Crystal; Symmetry; Case; Theory; Remark; Result
Pd2Ge on ZnS(001); -; -; ML-r²SCAN; -; interface energy 1.34 J/m²
monoclinic C19H15NOS2; P2_1; -; ML-DD-r2SCANH with spin-orbit coupling; -; estimated band gap 4.57 eV
GaAs(001)/Ta2Ni interface; -; -; ML-r2SCAN with HSE06 band edges; this method failed a lab check; electron barrier 0.70 eV
SrSnO3/Ca0.5Sr0.5TiO3 heterostructure on AgSbO3(001); -; -; an ML model of a dielectric-dependent hybrid+SOC; this method failed a lab check; hole barrier from the first layer into the second -0.96 eV
amorphous Ge55Sb18Te10Se17; -; -; ML-r2SCAN+rVV10; a learned potential made the glass; density 5.36 g/cm³
Ti3MgSi; Cmcm; -; ML-r2SCAN+rVV10; -; estimated band gap 0.00 eV
monoclinic CsPSe3; P2_1; neutral point defect V_{Se}, Se-rich regime; ML-r²SCAN; -; formation energy 0.68 eV
CsCuCeS3; Cmcm; -; ML-r²SCAN; -; electronic permittivity by r2SCAN 6.53
tetragonal ScAu3; I4/mmm; -; ML-r²SCAN; -; bulk modulus 134 GPa
monoclinic CeTaO4 (cerium tantalate); P2_1/c; (102)-oriented surface, from the bulk band edges; ML-HSE06; -; ionization energy 5.61 eV
PbTiO3/BaSn0.75Zr0.25O3 heterostructure on BaZr0.75Sn0.25O3(001); -; -; an ML model of a dielectric-dependent hybrid+SOC; this method failed a lab check; hole barrier from the first layer into the second 1.38 eV
amorphous 34.6SnO2·31.3ZnO·11.7In2O3·22.3ZrO2; -; -; ML-r2SCAN+rVV10; a learned potential made the glass; Young's modulus 117 GPa